Estimates, from a fitted model

# ML-estimated band gap energy [eV]; ML-estimated total thermal conductivity [W m⁻¹ K⁻¹]; ML-estimated atomic volume [Å³]; ML-estimated heat of formation [eV per atom]; ML-estimated bulk modulus [GPa]
PbS0.96Se0.04 0.43, 1.7, 26.2, -0.50, 53
La₃MgAl₀.₉₅Ho₀.₀₅S₇ 3.10, 1.1, 23.0, -2.14, 61
BaHf3In2SiS12 2.29, 0.80, 23.4, -1.43, 42.9
La₇As₂Se₃Cl₃O₁₈ 4.39, 1.7, 16.05, -2.66, 87
Rb2SeF0.7Br5.3 2.14, 0.43, 31.8, -1.14, 15.5
CsBaAsSe₄ 2.01, 0.64, 33.8, -1.12, 16.9
CuZr2(ON)2 1.36, 6.0, 12.15, -2.13, 169
Be2GeSnP4 1.69, 21, 18.55, -0.31, 86